ML-r²SCAN+U gives ZnF2 in Fm-3m a valence-band hole effective mass of 2.51 m_0.
ML-PBEsol gives the (111) surface of Ni<sub>7</sub>Sn in Fm-3m a surface energy of 1.82 J/m².
ML-r2SCAN predicts that the (100) surface of CaErSe<sub>2</sub> in P4/mmm has a WF of 2.32 eV.
ML-r2SCAN predicts that AlSi<sub>3</sub>Ge<sub>2</sub>Ir<sub>6</sub> in I4/mmm has an intraband plasma frequency of 5.38 eV.
ML-r2SCAN gives La<sub>9</sub>Zn<sub>6</sub>Ag<sub>6</sub>Ir<sub>2</sub> in I4/mmm a K<sub>0</sub> of 59 GPa.
ML-r2SCAN gives H and N on each other's sites in C11H15N3O2 in C2/c (charge: 0) a site-exchange energy for two neighboring atoms of 0.97 eV.
ML-r²SCAN+rVV10 gives CsK<sub>2</sub>SbS<sub>4</sub> in I-42m (remark: without LO-TO splitting) a highest-frequency Γ mode without LO–TO splitting of 365 1/cm.
ML-r²SCAN+rVV10 predicts that SnSe<sub>2</sub> monolayer in contact with IrO<sub>2</sub>(110) has an unrelaxed W<sub>sep</sub> of 0.70 J/m².
ML-r2SCAN gives La<sub>3</sub>V<sub>2</sub>WN<sub>6</sub> in P-31c a K<sub>0</sub> of 186 GPa.
ML-r2SCAN gives an isolated Mn solute atom in fcc Pd an enthalpy of solution from the pure element of -1.64 eV.
ML-r2SCAN gives AcMg2B3O8 in Cmc21 a predicted band gap of 5.70 eV.
ML-r²SCAN+rVV10 gives R-3m Sr3P2O8(0001) on Cmc21 Si2N2O(110) (remark: this method failed a lab check) a work of separation per unit area of 1.52 J/m².
ML-r2SCAN predicts that B2P2O7F2 in P-3 has a K<sub>0</sub> of 30.6 GPa.
ML-r²SCAN with HSE06 band edges predicts that antisite sulfur on the thallium sublattice (STl) in Li<sub>2</sub>TlInS<sub>4</sub> in I-4 (optimal growth conditions for forming the defect) (remark: further charges may be stable) has an E<sub>form</sub> (E<sub>F</sub> at midgap) of 2.15 eV.
ML-r2SCAN gives amorphous (In<sub>2</sub>O<sub>3</sub>)<sub>0.575</sub>(SiO<sub>2</sub>)<sub>0.268</sub>(SnO<sub>2</sub>)<sub>0.157</sub> (remark: a learned potential made the glass) a static dielectric constant ε<sub>0</sub> of 13.9.
ML-r2SCAN gives Nb<sub>2</sub>GaN in P6<sub>3</sub>/mmc a room-temperature resistivity of 29.4 μΩ-cm.